Estimated by a model fitted to DFT

formula  theory  remark  result
hexagonal scandium diboride (10-11) on top of orthorhombic lead chloride (001)  ML-r²SCAN+rVV10  this method failed a lab check: work of separation  work of interfacial separation 1.1 J/m^2
orthorhombic Zr3AlN (021) on top of orthorhombic palladium diselenide (001)  ML-r²SCAN+rVV10  this method failed a lab check: work of separation  work of interfacial separation 2.7 J/m^2
tetragonal chromium dioxide (110) on top of trigonal CaCd2P2 (10-11)  ML-r²SCAN+rVV10  this method failed a lab check: work of separation  work of interfacial separation 1.1 J/m^2
tetragonal ditungsten boride (001) on top of monoclinic Gd3BiO3 (100)  ML-r²SCAN+rVV10  this method failed a lab check: work of separation  work of interfacial separation 3.1 J/m^2
body-centered tetragonal indium (110) on top of hafnium oxide (010) [Pbca]  ML-r²SCAN+rVV10  this method failed a lab check: work of separation  work of interfacial separation 0.8 J/m^2
cubic iron rhodium (110) on top of cubic ruthenium aluminide (111)  ML-r²SCAN+rVV10  -  work of interfacial separation 4.4 J/m^2
Fd-3m TiW(100) [bcc (100)] on Fm-3m TbAs(100)  ML-r²SCAN+rVV10  -  work of interfacial separation 2.5 J/m^2
palmierite-type strontium orthovanadate (01-12) on top of α-SnWO4 (010)  ML-r²SCAN+rVV10  -  work of interfacial separation 0.5 J/m^2
hexagonal SrAg5 (0001) on top of hexagonal thulium (0001)  ML-r²SCAN+rVV10  -  work of interfacial separation 2.6 J/m^2
hexagonal hafnium (0001) on top of orthorhombic copper germanium telluride (101)  ML-r²SCAN+rVV10  -  work of interfacial separation 2.5 J/m^2
Hf(0001) on In2O3(110) (bixbyite structure)  ML-r²SCAN+rVV10  this method failed a lab check: a work of adhesion's change between two substrates  work of separation (WoS) 4 J/m^2
Pnnm PtGe2(101) on Fd-3m Si(110)  ML-r²SCAN+rVV10  this method failed a lab check: work of separation  work of interfacial separation 2.4 J/m^2
cobalt (0001) on a zircon-structured hafnium silicate (100) substrate  ML-r²SCAN+rVV10  this method failed a lab check: a work of adhesion's change between two substrates  work of separation (WoS) 0.9 J/m^2
cubic beryllium selenide (111)A on top of rhombohedral cesium oxide (0001)  ML-r²SCAN+rVV10  -  work of interfacial separation 0.4 J/m^2
Immm V3B4(001) on Fddd TiSi2(111)  ML-r²SCAN+rVV10  -  work of interfacial separation 4.1 J/m^2
rhombohedral diyttrium carbide (10-14) on top of monoclinic HZO (001) [ferroelectric hafnia (100)]  ML-r²SCAN+rVV10  this method failed a lab check: work of separation  work of interfacial separation 2.5 J/m^2
Fm-3m Pd(110) on P-6m2 WN(10-12)  ML-r²SCAN+rVV10  -  work of interfacial separation 4.7 J/m^2
zinc-blende beryllium telluride (110) on top of hexagonal tungsten disulfide (0001)  ML-r²SCAN+rVV10  -  work of interfacial separation 0.2 J/m^2
rhombohedral PdCoO2 (01-12) on top of fcc gold (110)  ML-r²SCAN+rVV10  -  work of interfacial separation 1.6 J/m^2
Pm-3m ZrIr3(111) on Pa-3 PdSb2(100)  ML-r²SCAN+rVV10  -  work of interfacial separation 2.6 J/m^2
orthorhombic Ir2Si (010) on top of WC-type molybdenum phosphide (10-11)  ML-r²SCAN+rVV10  -  work of interfacial separation 4.1 J/m^2
Pm-3m SrTiO3(110) on R-3m NaYS2(10-14)  ML-r²SCAN+rVV10  -  work of interfacial separation 0.9 J/m^2
orthorhombic IrGe (011) on top of hexagonal SrPd5 (10-10)  ML-r²SCAN+rVV10  -  work of interfacial separation 3 J/m^2
tetragonal Hf5Te4 (110) on top of MAX-phase Ti2AlN (0001)  ML-r²SCAN+rVV10  -  work of interfacial separation 2.6 J/m^2
R-3m Ba3Nb2O8(01-12) on Pnma LaLuO3(001)  ML-r²SCAN+rVV10  -  work of interfacial separation 1.4 J/m^2
fcc gold (111) on top of trigonal silicon ditelluride (10-10)  ML-r²SCAN+rVV10  -  work of interfacial separation 0.9 J/m^2
tetragonal iron platinum (001) on top of tetragonal lanthanum copper oxysulfide (102)  ML-r²SCAN+rVV10  this method failed a lab check: work of separation  work of interfacial separation 2.1 J/m^2
fcc platinum (111) on top of orthorhombic RuGa2 (001)  ML-r²SCAN+rVV10  this method failed a lab check: work of separation  work of interfacial separation 4.3 J/m^2
tetragonal tin (101) on top of cubic lanthanum hexaboride (111)  ML-r²SCAN+rVV10  -  work of interfacial separation 1 J/m^2
MAX-phase Ti2GaN (0001) on top of orthorhombic zirconium pentatelluride (010)  ML-r²SCAN+rVV10  -  work of interfacial separation 2.2 J/m^2
ilmenite-type calcium stannate (10-14) on top of orthorhombic HfGeTe4 (010)  ML-r²SCAN+rVV10  -  work of interfacial separation 0.3 J/m^2
cubic tin telluride (100) on top of silica (001) [P4_12_12]  ML-r²SCAN+rVV10  -  work of interfacial separation 1 J/m^2